Rough figures, taken from calculations and perturbed at random

| Compound | Symmetry | System | Functional | Remark | Result |
|---|---|---|---|---|---|
| 4H-SiC | P63mc | Be on Si's site next to vanadium (V, which isn't a vacancy) on Si's site | approximate HSE | at or just beyond a band edge in HSE06 | (2−/3−) CTL above the VBM 3.48 eV |
| α-Al2O3 | - | V_O-V_O complex | approximate HSE06 | - | binding energy of the pair in charge state -2 1.56 eV |
| m-HfO2 | - | W at a Hf site paired with an O_i interstitial | approximate HSE06 | W_Hf–O_i(-2) is lower with its parts further apart; the host may rearrange around W_Hf–O_i(-3) | transition level above valence band (-2/-3) 4.58 eV |